Predictions of a model fitted to DFT for possibly hypothetical materials (not first-principles results):

compound; symmetry; theory; ωp [eV]
Ba₂CaPd₉; R3̄m; ML-DFT-r2SCAN; 2.45